Estimates for ideal, clean interfaces

| formula | functional | remark | work of separation [J/m²] |
|---|---|---|---|
| LiZnP (110)/monoclinic Al2O3 (100) | surrogate r2SCAN+rVV10 | - | 0.59 |
| CaPtF6 (01-12)/CuAlS2 (101) | surrogate r2SCAN+rVV10 | - | 0.86 |
| P-421c Pd4Se(100) on Cmce KO(110) | surrogate r2SCAN+rVV10 | this method failed a lab check: work of separation | 1.11 |
| FeNi3 (110)/Au (110) | surrogate r2SCAN+rVV10 | - | 3.21 |
| Pmmn TaNi3(010) on Pm-3m LaCd(100) | surrogate r2SCAN+rVV10 | - | 3.71 |
| Zr5Ge3 (0001)/SrZn2As2 (0001) | surrogate r2SCAN+rVV10 | this method failed a lab check: work of separation | 2.17 |
| P3121 GeO2(10-11) on Fm-3m HfO2(110) | surrogate r2SCAN+rVV10 | - | 2.17 |
| CuAu (101) bonded to C-terminated Ti3AlC (111) | surrogate r2SCAN+rVV10 | this method has passed no lab check, and failed one on pairs that react | 2.99 |
| InP (110)/CuGaSe2 (101) | surrogate r2SCAN+rVV10 | - | 0.65 |
| Pt2Si3 (0001)/WC (10-10) | surrogate r2SCAN+rVV10 | - | 3.04 |
| Pt2B (0001)/Bi2Ir2O7 (100) | surrogate r2SCAN+rVV10 | - | 1.55 |
| Fm-3m Co(100) on Fm-3m Cs2TeBr6(100) | surrogate r2SCAN+rVV10 | this method failed a lab check: work of separation | 0.4 |
| Bi (0001) bonded to HfC (001) | surrogate r2SCAN+rVV10 | this method has passed no lab check, and failed one on pairs that react | 0.75 |
| Mo(110) on TiO2(001) (anatase structure) | surrogate r2SCAN+rVV10 | this method failed a lab check: a work of adhesion's change between two substrates | 2.22 |
| Fm-3m TaC(100) on I4/mcm Zr2Ni(101) | surrogate r2SCAN+rVV10 | - | 3.28 |
| ZrSi2 (001)/Zr3GeO8 (101) | surrogate r2SCAN+rVV10 | this method failed a lab check: work of separation | 1.57 |
| Lu (10-10)/β-Co (111) | surrogate r2SCAN+rVV10 | - | 3.77 |
| Ti3InN (111)/TaB2 (0001) | surrogate r2SCAN+rVV10 | - | 5.76 |
| Cmcm YGe(001) on Pm-3m MgAu(110) | surrogate r2SCAN+rVV10 | - | 1.6 |
| cubic ZnS (100)/Cu2CdSnS4 (001) | surrogate r2SCAN+rVV10 | - | 1.26 |
| VH2 (111)/KLaO2 (10-14) | surrogate r2SCAN+rVV10 | this method failed a lab check: work of separation | 0.61 |
| Pna21 MgGeN2(010) on Fm-3m LaP(100) | surrogate r2SCAN+rVV10 | - | 0.86 |
| NdPt2 (110)/Al (100) | surrogate r2SCAN+rVV10 | - | 3.37 |
| AgGaSe2 (103)/CaSO4 (001) | surrogate r2SCAN+rVV10 | - | 0.29 |
| BeTe (110)/PtP2 (110) | surrogate r2SCAN+rVV10 | - | 1.55 |
| Hf5Ge3 (10-10)/NbPd3 (001) | surrogate r2SCAN+rVV10 | - | 4.6 |
| I4/mmm WSi2(001) on R-3m CuGaO2(01-12) | surrogate r2SCAN+rVV10 | this method failed a lab check: work of separation | 1.69 |
| ZnTe (110)/InS (010) | surrogate r2SCAN+rVV10 | - | 0.6 |
| NiCl2 (0001)/tetragonal GeO2 (100) | surrogate r2SCAN+rVV10 | - | 0.23 |
| ZrH2 (101)/Fe (100) | surrogate r2SCAN+rVV10 | - | 3.46 |
| RuAl (110) bonded to LiF (110) | surrogate r2SCAN+rVV10 | this method failed a lab check: a work of adhesion's change between two substrates | 0.69 |
| Ga (100)/Sr2ZnN2 (001) | surrogate r2SCAN+rVV10 | this method failed a lab check: work of separation | 1.12 |